Machine-learning estimates, not calculations

{"formula": "Fd3̄m HfW₂ (110)/F4̄3m ErAuSn (110) stack", "xc": "ML-estimated r²SCAN+rVV10", "remark": "this method failed a lab check: work of separation", "work of separation [J/m²]": 3.37}
{"formula": "Pm-3m ErMg(111) on Fm-3m Ir2P(100)", "xc": "ML-estimated r²SCAN+rVV10", "work of separation [J/m²]": 4.63}
{"formula": "Fd3̄m Bi₂Ru₂O₇ (100)/Pnma TiSi (110) stack", "xc": "ML-estimated r²SCAN+rVV10", "work of separation [J/m²]": 2.46}
{"formula": "Im3̄m Li (111)/R3̄m Y₂C (0001) stack", "xc": "ML-estimated r²SCAN+rVV10", "work of separation [J/m²]": 1.19}
{"formula": "I4₁/amd ThSiO₄ (110)/I4₁/amd ScVO₄ (110) stack", "xc": "ML-estimated r²SCAN+rVV10", "work of separation [J/m²]": 1.65}
{"formula": "Pm3̄m Ti₃AlN (100)/P4₂/mnm MgF₂ (100) stack", "xc": "ML-estimated r²SCAN+rVV10", "remark": "this method failed a lab check: work of separation", "work of separation [J/m²]": 0.5}
{"formula": "P4₂/mnm TaO₂ (101)/Cmce BaSiN₂ (010) stack", "xc": "ML-estimated r²SCAN+rVV10", "remark": "this method failed a lab check: work of separation", "work of separation [J/m²]": 0.49}
{"formula": "Fm3̄m LuS (100)/Pnma Cr₃C (011) stack", "xc": "ML-estimated r²SCAN+rVV10", "work of separation [J/m²]": 2.5}
{"formula": "P4/mmm CoPt (100)/R3̄m Sb₂Te₃ (0001) stack", "xc": "ML-estimated r²SCAN+rVV10", "remark": "this method failed a lab check: work of separation", "work of separation [J/m²]": 1.72}
{"formula": "P6₃/mmc Mo₂GaC (101̄0)/F4̄3m SiC (110) stack", "xc": "ML-estimated r²SCAN+rVV10", "remark": "this method failed a lab check: work of separation", "work of separation [J/m²]": 2.23}
{"formula": "P4̄2₁c Pd₄Se (100)/P6/mmm LaCu₂ (101̄1) stack", "xc": "ML-estimated r²SCAN+rVV10", "work of separation [J/m²]": 3.54}
{"formula": "Pm3̄m CoAl (110)/I4/mmm Pr₂O₂Te (101) stack", "xc": "ML-estimated r²SCAN+rVV10", "remark": "this method failed a lab check: work of separation", "work of separation [J/m²]": 0.95}
{"formula": "Fm-3m Na2Se(110) on P21/m TiS3(001)", "xc": "ML-estimated r²SCAN+rVV10", "work of separation [J/m²]": 0.32}
{"formula": "Cmc2₁ WP₂ (010)/I4₁/a CaMoO₄ (101) stack", "xc": "ML-estimated r²SCAN+rVV10", "remark": "this method failed a lab check: work of separation", "work of separation [J/m²]": 0.56}
{"formula": "Pm3̄m LaPd₃ (111)/I4/mmm In (101) stack", "xc": "ML-estimated r²SCAN+rVV10", "work of separation [J/m²]": 2.05}
{"formula": "Pnna BiTaO4(010) on P63/mmc K3As(0001)", "xc": "ML-estimated r²SCAN+rVV10", "work of separation [J/m²]": 1.42}